{"formula": "bilayer of Re3Se4Te", "xc": "ML-r2SCAN+rVV10", "remark": "this method failed a lab check", "work of separation [J/m²]": 0.358}
{"formula": "bilayer of LuHCl", "xc": "ML-r2SCAN+rVV10", "remark": "this method failed a lab check", "work of separation [J/m²]": 0.236}